Ba2O5Sc2 in R3m was studied in ML-DFT-r2SCAN, where its r2SCAN-calculated ε_inf equals 4.13.
Within ML-DFT-HSE06, Ba9Ca3Cu2Mg6O20 in Immm is found to have a high-frequency dielectric constant ε_∞ of 3.70.
KTeOF3 in P21 was studied in ML-DFT-HSE06, where its high-frequency dielectric constant ε_∞ equals 2.28.
Within ML-DFT-r2SCAN, Ba3CaO4 in Cmmm is found to have a high-frequency dielectric constant ε_∞ of 3.95.
GePbS2 in Pmc21 was studied in ML-DFT-HSE06, where its high-frequency dielectric constant ε_∞ equals 11.0.
Bi3Li2RbS3Te3 in C2/m was studied in ML-r2SCAN and r2SCAN+rVV10, where its high-frequency dielectric constant ε_∞ equals 9.9.
Ba2HfO4 in Pbam was studied in ML-DFT-HSE06, where its high-frequency dielectric constant ε_∞ equals 3.81.
F4RaSr in Cmc21 was studied in ML-DFT-r2SCAN, where its high-frequency dielectric constant ε_∞ equals 2.23.
AgPdO2 in Pmna was studied in ML-DFT-HSE06, where its high-frequency dielectric constant ε_∞ equals 8.5.
LaS14Sb3V2 in R-3m was studied in ML-DFT-r2SCAN, where its r2SCAN-calculated ε_inf equals 8.3.
Within ML-HSEsol, AsIn3Li2Si2 in Imm2 is found to have a high-frequency dielectric constant ε_∞ of 13.4.
Within ML-DFT-r2SCAN, As2Ca3MgSe2Zn in R3m is found to have a r2SCAN-calculated ε_inf of 7.17.
CsInAu2Br3Cl3 in P-1 was studied in ML-DFT-HSE06, where its high-frequency dielectric constant ε_∞ equals 3.28.
Cl4InK in I41/a was studied in ML-DFT-HSE06, where its high-frequency dielectric constant ε_∞ equals 2.62.
BaCaSSe in P4/mmm was studied in ML-DFT-r2SCAN, where its r2SCAN-calculated ε_inf equals 4.79.
Within ML-r2SCANh, Ca2CdMgO12Ti4 in Pmmn is found to have a high-frequency dielectric constant ε_∞ of 4.91.
Within ML-r2SCAN+U and HSE06, AsO2 in Pnma is found to have a high-frequency dielectric constant ε_∞ of 3.33.
Fe2S5Sc2 in Cmc21 was studied in ML-r2SCAN and PBEsol+U, where its high-frequency dielectric constant ε_∞ equals 10.9.
Cr2CoCuBTeSe5 in P23 was studied in ML-DFT-r2SCAN, where its r2SCAN-calculated ε_inf equals 13.5.
Cs4Hg2H10C14S9 in P1 was studied in ML-DFT-HSE06, where its high-frequency dielectric constant ε_∞ equals 3.34.
Within ML-DFT-HSE06, Al9BeGa3Na4P14 in Pn-3m is found to have a high-frequency dielectric constant ε_∞ of 7.35.
Within ML-HSE06, on the structure from r2SCAN+rVV10, AsRhS in Pca21 is found to have an electronic contribution to the relative permittivity at the HSE06 level of 14.7.
FeKO10Se4 in Pnc2 was studied in ML-DFT-HSE06, where its high-frequency dielectric constant ε_∞ equals 3.53.
Within ML-r2SCAN+U and HSE06, monoclinic ferric sulphate is found to have a high-frequency dielectric constant ε_∞ of 3.05.